Estimated by a model fitted to DFT

{"formula": "α-B₆O (0001)/hexagonal LiO (0001)", "xc": "estimated r2SCAN+rVV10", "work of separation [J/m²]": 0.7}